Neural-network predictions for real and hypothetical materials (not simulated directly)

RbCl(100) on ferroelectric orthorhombic HfO2(210), fit 3
functional: ML-r2SCAN+rVV10
remark: this method failed a lab check
work of separation W_sep: 0.67 J m⁻²

TcTi8(20-1) in C2/m
functional: ML-r²SCAN
surface formation energy: 2.04 J m⁻²

In0.5Ga0.5As0.8125P0.1875/AlAs, coherently strained to (001)-oriented InP
functional: ML-HSE06 + SOC
remark: this method failed a lab check
ΔE_c (second layer relative to the first layer): 0.51 eV

CoTl7 in Fm-3m, (331) surface
functional: ML-r²SCAN
surface formation energy: 0.31 J m⁻²

NO2YZr in P6_3cm
functional: ML-HSE06
estimated band gap E_g: 3.49 eV

single-layer BiOBr in contact with Nb2CS2
functional: ML-r2SCAN+rVV10 with HSE06 band edges
remark: this method failed a lab check
Schottky barrier height for electrons: 0.86 eV

CuHg2AlTe4 in I-4, Hg and Cu on each other's sites, charge: 0
functional: ML-r²SCAN
energy cost of swapping two nearby atoms: 0.24 eV

Os3Zn in Fm-3m, (110) surface
functional: ML-r²SCAN
adsorption energy E_ads of N at the r2SCAN level: -1.22 eV

Co4In in Fmmm
functional: ML-r²SCAN
estimated band gap E_g: 0.00 eV

MnNbO3 in Pnma
functional: ML-r2SCAN+U+rVV10
avg. m_h*: 2.73 mₑ

Ga5MgN6(0001) in P31m
functional: ML-r²SCAN
adsorption energy E_ads of F at the r2SCAN level: -0.23 eV

amorphous GeTeSe (atomic ratio Ge:Te:Se = 3:91:6)
functional: ML-r2SCAN+rVV10
remark: a learned potential made the glass
formation energy E_f: 0.12 eV per atom